Machine-learning estimates, not calculations

4H-SiC (#186), vacancy-mediated calcium diffusion on the carbon sublattice, charge state +2
functional: ML-estimated DFT-r2SCAN
migration barrier: 4.14 eV